| Crystal | Space group | System | Functional | Remark | Result |
|---|---|---|---|---|---|
| Cd(0001) on TiO2-ended SrTiO3(001) (cubic perovskite structure) | - | - | ML-r2SCAN+rVV10 with HSE06 band edges | - | electron barrier 0.2 eV |
| BaGeS3 | P21/c | - | ML-r2SCAN and r2SCAN+rVV10 | - | electronic permittivity 4.9 |
| non-crystalline B0.47Si0.3Sr0.23O1.29N0.16 | - | - | ML-r2SCAN+rVV10 | a learned potential made the glass | formation energy -2.7 eV/atom |
| β-Ga2O3/β-In0.5Al0.5GaO3 interface, strained to β-Ga2O3 (001) | - | - | an ML model of a dielectric-dependent hybrid + SOC | this method failed a lab check | electron barrier from the first layer into the second 0.0 eV |
| largely disordered La on amorphous ZrO2 | - | - | ML-DFT (r2SCAN) | a learned potential made the glass; this method failed a lab check | effective work function 3.6 eV |
| diamond (110) covered by Hf2Cu | - | - | ML-DFT (r2SCAN) | - | interface energy 2.7 J/m² |
| Re (0001)/ML BiOI junction | - | - | ML-r2SCAN+rVV10 | - | unrelaxed work of separation 0.7 J/m² |
| Be3In2SiSn2As8 | P21/c | - | ML-r2SCAN+rVV10, quasi-harmonic to first order | - | mean linear thermal expansion at 300 K by r2SCAN 6 10⁻⁶/K |
| Ge2Sb(01-11) surface | P-3m1 | - | ML-r2SCAN+rVV10 | - | work function 4.6 eV |
| Cs2Na3Ta5Te6Se4 | P63/mmc | - | ML-r2SCAN+rVV10 | - | shear modulus 28 GPa |
| YP | Fm-3m | - | ML-DFT (r2SCAN) | - | phonon-limited resistivity at 300 K 28 μΩ cm |
| SrAl2S4 | Fddd | - | ML-DFT (r2SCAN) | - | static dielectric constant 8 |
| Ni2Pt8Ga | C2/m | - | ML-DFT (r2SCAN) | - | bulk modulus 238 GPa |
| K4Si2SnHgTe8(011) surface | P-1 | - | ML-DFT (r2SCAN) | - | ionization energy 4.5 eV |
| amorphous As55Si33In12 oxide | - | - | ML-r2SCAN+rVV10 | a learned potential made the glass | Young's modulus 53 GPa |
| Mg2Cr2S5 | Pmm2 | point defect Pd_Mg | ML-r2SCAN+rVV10 with HSE06 band edges | further charges may be stable | transition level above valence band (+1/0) 0.5 eV |
| RaEuHfZrO6 | R-3m | - | ML-DFT (r2SCAN) | - | mean electron effective mass 0.6 m_e |
| VS2Cl2 (2L) | - | - | ML-r2SCAN+rVV10 | this method failed a lab check | work of separation 0.22 J/m² |
| Na2Ce2NpS6 | C2/m | - | ML-r2SCAN+rVV10 | - | mean lattice thermal conductivity with one isotope of each element at 300 K by the Boltzmann equation in r2SCAN 2.3 W/(m K) |
| Pt (001)/TiSi-ended Ti5Si3 (0001) | - | - | ML-r2SCAN+rVV10 | this method failed a lab check | work of separation 5.3 J/m² |
| Ti3Au on 6H-SiC(0001) | - | - | ML-DFT (r2SCAN) | - | interface energy 1.2 J/m² |
| Pm4In3Ni6Au3 | R3m | - | ML-DFT (r2SCAN) | - | phonon-limited resistivity at 300 K 52 μΩ cm |
| amorphous Co45Ni29Ta15Y11 | - | - | ML-DFT (r2SCAN) | a learned potential made the glass | formation energy 0.0 eV/atom |
| Sr0.5Ba0.5HfO3/BaZrO3 interface, strained to BaSnO3 (001) | - | - | an ML model of a dielectric-dependent hybrid + SOC | this method failed a lab check | electron barrier from the first layer into the second -0.7 eV |
| Cs6AlVW3O16(-112) surface | P-1 | - | ML-r2SCAN+rVV10 | - | ionization energy 5.3 eV |
| ZnGa2ZrN4 | Pc | - | ML-DFT (r2SCAN) | - | mean electron effective mass 0.4 m_e |
| non-crystalline Al2O3-Bi2O3-B2O3-Sc2O3 (26 mol% Bi2O3, 18 mol% B2O3 and 14 mol% Sc2O3, balance Al2O3) | - | - | ML-r2SCAN+rVV10 | a learned potential made the glass | Young's modulus 83 GPa |
| Fr4Cs2Re3Br18 | P4/mmm | - | ML-r2SCAN+rVV10 | - | hole mass 5 m_e |
| LaMg2NbN4 | Pmn21 | C on N's site, in the growth that favours it most | ML-r2SCAN with HSE06 band edges | further charges may be stable | formation energy with Fermi level in mid gap 1.8 eV |
| non-crystalline Ga2O3-ZrO2 (molar ratio 43.9:56.1) | - | - | ML-DFT (r2SCAN) | a learned potential made the glass | static dielectric constant 16 |
| Ba4CaMoPbWO12 | P-1 | temperature: 300 | ML-DFT (r2SCAN) | - | mean lattice thermal conductivity with one isotope of each element at 300 K by the Boltzmann equation in r2SCAN 1.0 W/(m K) |
| P-3m1 La2O3(0001) on Fm-3m HfN(100) | - | - | ML-r2SCAN+rVV10 | this method failed a lab check | work of separation 1.7 J/m² |